These calculated values have been blurred a little, so none is exact.

For reference, the approximate r2SCAN (VASP, relaxed) electron barrier height shift for the As-for-Si substitution at plane 2, site 1 (4-fold coordinated by Si) in a-Co0.50Si0.50-on-Si contact sample 2 is about -0.32 eV.
For a system consisting of vanadium migration by the vacancy mechanism in Au (Fm-3m, fcc, on Au's site, paired with a vacancy of Au), the approximate r2SCAN E_f^vac is about 0.09 eV.
Turning to O-site N adjacent to O-site C in ferroelectric orthorhombic HfO2, the approximate r2SCAN ε(0/+1) − Ev amounts to about 2.7 eV.
Here the binding energy Eb (energy cost of separating the pair) for neutral defects for In on Ga's site next to a vacancy of As in zinc-blende GaAs (F-43m) (remark: v_As can rearrange into a lower defect) is given by approximate HSE06 as 0.49 eV.
The migration energy (Em) parallel to [0 1 0] obtained with approximate HSE06 for migration of the Pt interstitial in β-Ga2O3 (C2/m, no. 12, +2 charge state) is about 1.3 eV.
Density functional theory with approximate r2SCAN puts the relative energy (N site in bulk-like GaN vs. main interface site) for the Al0.25Ga0.75N/GaN(0001) heterojunction with an interfacial P_N defect (2.85×10¹⁴ per cm²) at about -0.01 eV.
The approximate HSE06 number for the migration barrier in all three dimensions of Ar migration by the interstitial mechanism in Ge (Fd-3m, diamond-cubic, charge 0) is about 1.0 eV.
